Task: estimate the ML-HSE result for Mg$_{14}$ZnAlO$_{16}$ (Pmmm).
Answer: predicted band gap 0.18 eV

Q: What does ML-HSE give for La6AgIn3Te2Se12 (P3)?
A: The predicted band gap is 2.20 eV.

Task: estimate the ML-HSE result for Cs$_{3}$P$_{5}$O$_{9}$ (P31m).
Answer: predicted band gap 4.86 eV

Task: estimate the ML-HSE result for CoRh3O6 (R3).
Answer: predicted band gap 2.56 eV

Task: estimate the ML-HSE result for Mo3CoP4 (Pm).
Answer: predicted band gap 0.00 eV

Q: What does ML-G0W0 with spin-orbit coupling give for Li2Ca2MgSn2Te6 (R3m)?
A: The predicted band gap is 1.18 eV.

Task: estimate the ML-HSE result for CsLaCu$_{2}$OI$_{4}$ (P2/m).
Answer: predicted band gap 3.15 eV

Task: estimate the ML-HSE result for BeSm2SeS3 (Imm2) (remark: 4f levels left out).
Answer: predicted band gap 1.68 eV

Q: What does ML-HSE give for Sr$_{2}$PrSbO$_{6}$ (I-4c2) (remark: 4f levels left out)?
A: The predicted band gap is 5.35 eV.

Task: estimate the ML-HSE result for K5NiO6 (C2/m).
Answer: predicted band gap 1.52 eV

Q: What does ML-HSE give for La$_{5}$CuTi$_{2}$O$_{7}$S$_{5}$ (Pnma)?
A: The predicted band gap is 2.25 eV.

Task: estimate the ML-HSE result for Sc$_{3}$Ru$_{3}$AlGe$_{2}$ (P-62m).
Answer: predicted band gap 0.00 eV